Task: estimate the ML-HSE06 with spin–orbit coupling result for the AlAsSb (Sb content 31.25%)/InAsP (P content 31.25%) interface (substrate: GaAs0.25P0.75(110)) (remark: this method failed a lab check).
Answer: ΔEc (second layer relative to the first layer) -0.22 eV

Q: What does ML-r²SCAN give for LaSrO2 (R-3m)?
A: The modulus of rigidity is 63 GPa.